Values estimated by a neural network (not calculations)

ML-r2SCAN gives largely disordered Hf₃Be on a-HfO₂, with 2 interfacial O atoms per nm² (remark: a learned potential made the glass) a work of separation W_sep without relaxation of 3.96 J/m².
ML-HSE06 predicts that PbAl₃O₅ (P2₁2₁2₁, orthorhombic) has a predicted band gap E_g of 1.80 eV.